Surrogate-model predictions

{"compound": "Pm-3m MgAu(110) covered by Fm-3m CoSi2(111)", "method": "surrogate r2SCAN+rVV10", "work of separation [J/m²]": 2.15}
{"compound": "R-3m B(01-12) covered by Fm-3m TaN(100)", "method": "surrogate r2SCAN+rVV10", "remark": "this method failed a lab check: work of separation", "work of separation [J/m²]": 3.11}
{"compound": "P-6m2 WN(0001) covered by Imm2 Cu2SnTe3(121)", "method": "surrogate r2SCAN+rVV10", "work of separation [J/m²]": 2.42}
{"compound": "Fm-3m La(100) on I4/mcm W2B(211)", "method": "surrogate r2SCAN+rVV10", "work of separation [J/m²]": 3.41}
{"compound": "I4/mmm Rb2HgO2(001) covered by Fm-3m NaCl(100)", "method": "surrogate r2SCAN+rVV10", "work of separation [J/m²]": 0.26}
{"compound": "Fm-3m CaF2(110) on R-3m Sb2Te3(0001)", "method": "surrogate r2SCAN+rVV10", "work of separation [J/m²]": 0.27}
{"compound": "TaN(11−20) (ε-TaN structure)/Zr(0001) interface", "method": "surrogate r2SCAN+rVV10", "remark": "this method has passed no lab check, and failed one on pairs that react", "work of separation [J/m²]": 4.12}
{"compound": "I4/mcm CuAl2(110) covered by Pm-3m MgPd(110)", "method": "surrogate r2SCAN+rVV10", "work of separation [J/m²]": 2.56}
{"compound": "P2_1/m TiS3(001) covered by F-43m BN(111)A", "method": "surrogate r2SCAN+rVV10", "work of separation [J/m²]": 0.39}
{"compound": "I4/mmm Ba2PbO4(112) covered by Pm-3n V3Sn(111)", "method": "surrogate r2SCAN+rVV10", "remark": "this method failed a lab check: work of separation", "work of separation [J/m²]": 3.38}
{"compound": "Fm-3m ZrB12(100) on Pm-3n Nb3Sn(100)", "method": "surrogate r2SCAN+rVV10", "work of separation [J/m²]": 5.01}
{"compound": "P63/mcm Mn5Ge3(10-10) on Fm-3m InTe(110)", "method": "surrogate r2SCAN+rVV10", "work of separation [J/m²]": 1.32}